Ir3 Os1 Y2(01-15) slab (R-3m) by ML-RPBE -> energy of nitrogen adsorption with the revised Perdew–Burke–Ernzerhof (RPBE) functional -1.26 eV
Li4 Mn2 N8 Sn1 Ti1 (P4122) by ML-r2SCAN+U -> predicted electronic band gap 0.34 eV
interface of β-AlIn0.5Ga0.5O3 with β-Al1.25In0.5Ga0.25O3, (−201) orientation, at the in-plane lattice constant of β-AlIn0.25Ga0.75O3 by an ML model of a dielectric-dependent hybrid+SOC (remark: this method failed a lab check) -> Ec(second layer) - Ec(first layer) 0.35 eV
NbNi3 on InAlAs2(110) by ML-r2SCAN with HSE06 band edges (remark: this method failed a lab check) -> n-type SBH 0.48 eV
Co2 Cu9 Hf3 V2 Zn4(10-12) slab (P-6m2) by ML-r2SCAN -> surface formation energy 1.88 J m⁻²
Hg1 Se3 Zn2 (Cc) by ML-r2SCAN and r2SCAN+rVV10 -> ε(0) 13.1
Sr0.5Ca0.5TiO3/CaSnO3 on SrSnO3(001) by an ML model of a dielectric-dependent hybrid+SOC (remark: this method failed a lab check) -> Ev(first layer) - Ev(second layer) 1.02 eV
amorphous Ti55Ta45 oxide by an ML model of a learned potential -> density 5.46 g cm⁻³
Br2 H4 O4 Rh4 (C2/c) by ML-HSE06 -> predicted electronic band gap 1.22 eV
2L-MgISe3 by ML-r2SCAN+rVV10 (remark: this method failed a lab check) -> ideal work of separation 0.260 J m⁻²
Al7 Nd1 O18 Sr6 (R-3), Nd_i center by an ML model of the study of a defect (r2SCAN, against HSE06's band edges, with one trapped carrier's self-interaction removed) (remark: further charges may be stable) -> mid-gap defect formation energy in the most favourable chemical-potential limit -0.99 eV
Cd4 S1 Se3 (P-43m), migration of the Cd interstitial, ion charge: 2, path: the easiest by ML-HSE06 on a learned potential's paths -> migration energy ΔEm 0.56 eV
Cu3Au (111)/zinc gallate (001) interface by ML-r2SCAN+rVV10 (remark: this method failed a lab check) -> work of separation W_sep 1.13 J m⁻²
H5 Li1 O6 Pb4 (P21) by ML-r2SCAN and r2SCAN+rVV10 -> ε(0) 17.8
Cu3Au (111)/single-layer WSSe (S side down) contact by ML-r2SCAN+rVV10 -> unrelaxed work of adhesion 0.72 J m⁻²
Ge2 Se1 Te1 (Pm), C_Te center by ML-HSE06 (remark: further charges may be stable) -> trap level Et − Ev (-/0) 0.00 eV
B5 Pt3 Re3 (I4mm) by ML-r2SCAN -> E_form -0.19 eV atom⁻¹
amorphous SiO2/HfO2 gate stack with 75% Na–25% Sr oxide dipole layer by ML-r2SCAN (remark: a learned potential made the glass; this method failed a lab check; the HfO2 is largely crystalline) -> ΔVT -1.528 V
Mg0.25Zn0.75O/Al0.375Ga0.625N on GaN(0001) by ML-HSE06+SOC (remark: this method failed a lab check) -> Ec(second layer) - Ec(first layer) 0.45 eV
Se2 Si1 Te2 (Fmmm), Se diffusion via vacancies, path: the easiest by ML-r2SCAN+rVV10 on a learned potential's paths -> migration energy ΔEm 0.77 eV
largely disordered TaRu on amorphous Al2O3 with 4.5 O/nm² between them by ML-r2SCAN (remark: a learned potential made the glass; this method failed a lab check) -> effective work function 4.49 eV
Zn2SrSi2O7 (P-421m) by ML-HSE06, on the structure from r2SCAN+U -> electronic part of the relative permittivity (εel) 2.77
2L-CoCuP2S6 by ML-r2SCAN+rVV10 (remark: this method failed a lab check) -> ideal work of separation 0.282 J m⁻²
BaY2O4 (Pnma) by ML-HSE06 -> ε(0) 18.3
aluminum arsenide (110) [F-43m]/silicon disulfide (100) [Ibam] by ML-r2SCAN+rVV10 with HSE06 band edges -> Ev(film) - Ev(substrate) 1.45 eV
H2 K1 O2 V1 (Pnma) by ML-r2SCAN -> predicted electronic band gap 1.90 eV
Br1 La1 Mo1 O4 (R-3), Cr_Br center, growth conditions most conducive to defect formation by ML-r2SCAN with HSE06 band edges (remark: further charges may be stable) -> ΔHf (EF = E_VBM + Eg/2) 2.43 eV
Al1 C8 V4 W6 Zr1 (Cmcm) by ML-r2SCAN, quasi-harmonic to first order -> direction-averaged linear expansion coefficient αL(300 K) computed with the r2SCAN functional 5.6 ppm/°C
amorphous SiO2/HfO2 gate stack with 75% Ti–25% P oxide dipole layer by ML-r2SCAN (remark: a learned potential made the glass; this method failed a lab check; the HfO2 is largely crystalline) -> ΔVT -0.207 V
Al4 Ba1 Ca1(211) slab (F-43m) by ML-r2SCAN -> surface formation energy 0.76 J m⁻²
Al2 Bi2 Ni1 O7 (R-3c) by ML-HSE06 -> electronic part of the relative permittivity (εel) 4.26
Er6Cu2Al (Immm) by ML-r2SCAN (remark: 4f levels left out) -> predicted electronic band gap 0.00 eV